Learned estimates of DFT results (not first-principles results)

With ML-r2SCAN with hybrid band edges, we obtain for gallium nitride with an a-Ho2O3 overlayer (remark: a learned potential made the glass; this method failed a lab check; 4f levels left out) a conduction band offset (CBO, barrier for electrons) of 1.2 eV.
Calculations on gallium nitride with an a-Pr0.6Sn0.4O1.24N0.31 overlayer with ML-r2SCAN with hybrid band edges (remark: a learned potential made the glass; this method failed a lab check; 4f levels left out) yield a conduction band offset (CBO, barrier for electrons) of 0.2 eV.
Calculations on monolayer molybdenum diselenide with an a-Si0.6Sc0.4O1.8 overlayer with ML-r2SCAN with hybrid band edges (remark: a learned potential made the glass; this method failed a lab check) yield a conduction band offset (CBO, barrier for electrons) of 2.3 eV.
Calculations on gallium arsenide with an a-Y2O3 overlayer with ML-r2SCAN with hybrid band edges (remark: a learned potential made the glass; this method failed a lab check) yield a conduction band offset (CBO, barrier for electrons) of 1.7 eV.
With ML-r2SCAN with hybrid band edges, we obtain for 4H-SiC with an a-Nb0.7Sm0.3O2.2 overlayer (remark: a learned potential made the glass; this method failed a lab check; 4f levels left out) a conduction band offset (CBO, barrier for electrons) of -0.2 eV.
With ML-r2SCAN with hybrid band edges, we obtain for SiGe with an a-Ga0.9Al0.1O1.5 overlayer (remark: a learned potential made the glass; this method failed a lab check) a conduction band offset (CBO, barrier for electrons) of -0.2 eV.
Calculations on gallium nitride with an a-YO1.29N0.14 overlayer with ML-r2SCAN with hybrid band edges (remark: a learned potential made the glass; this method failed a lab check) yield a conduction band offset (CBO, barrier for electrons) of 1.2 eV.
With ML-r2SCAN with hybrid band edges, we obtain for germanium with an a-Ta0.9Sr0.1O2.35 overlayer (remark: a learned potential made the glass; this method failed a lab check) a conduction band offset (CBO, barrier for electrons) of 1.7 eV.
Calculations on amorphous Ta0.6Si0.4O2.3 on InGaAs2 with ML-r2SCAN with hybrid band edges (remark: a learned potential made the glass; this method failed a lab check) yield a conduction band offset (CBO, barrier for electrons) of 2.4 eV.
With ML-r2SCAN with hybrid band edges, we obtain for InGaAs2 with an a-HfSiO4 overlayer (remark: a learned potential made the glass; this method failed a lab check) a conduction band offset (CBO, barrier for electrons) of 3.7 eV.
With ML-r2SCAN with hybrid band edges, we obtain for germanium with an a-Pr0.8B0.2O1.5 overlayer (remark: a learned potential made the glass; this method failed a lab check; 4f levels left out) a conduction band offset (CBO, barrier for electrons) of 2.9 eV.
Calculations on 4H-SiC with an a-Si0.7Al0.3O1.13N0.48 overlayer with ML-r2SCAN with hybrid band edges (remark: a learned potential made the glass; this method failed a lab check) yield a conduction band offset (CBO, barrier for electrons) of 2.0 eV.
With ML-r2SCAN with hybrid band edges, we obtain for silicon with an a-Sr0.8Al0.2O1.1 overlayer (remark: a learned potential made the glass; this method failed a lab check) a conduction band offset (CBO, barrier for electrons) of 1.2 eV.
With ML-r2SCAN with hybrid band edges, we obtain for amorphous Al0.9Ga0.1O1.5 on 3C-SiC (remark: a learned potential made the glass; this method failed a lab check) a conduction band offset (CBO, barrier for electrons) of 2.0 eV.
Calculations on gallium nitride with an a-Tm2Si2O7 overlayer with ML-r2SCAN with hybrid band edges (remark: a learned potential made the glass; this method failed a lab check; 4f levels left out) yield a conduction band offset (CBO, barrier for electrons) of 2.8 eV.
Calculations on InGaAs2 with an a-Si3N4 overlayer with ML-r2SCAN with hybrid band edges (remark: a learned potential made the glass; this method failed a lab check) yield a conduction band offset (CBO, barrier for electrons) of 2.8 eV.